Surrogate-model predictions

When P-3m1 Ni2In3(01-11) on Fm-3m PaN(100) is calculated with ML-estimated r2SCAN+rVV10, the work of separation W_sep is 1.82 J/m^2. We ran ML-estimated r2SCAN+rVV10 on the Pm-3m VRh3 (110)/Pm-3m NbIr3 (100) interface and found that its work of separation W_sep is 5.61 J/m^2. When the P63mc CdSe (11-20)/Cmcm La3TaO7 (110) interface is calculated with ML-estimated r2SCAN+rVV10, the work of separation W_sep is 0.95 J/m^2. We ran ML-estimated r2SCAN+rVV10 on the P-6m2 WC (10-10)/P21/c La2Si2O7 (001) interface (remark: this method failed a lab check: work of separation) and found that its work of separation W_sep is 1.15 J/m^2.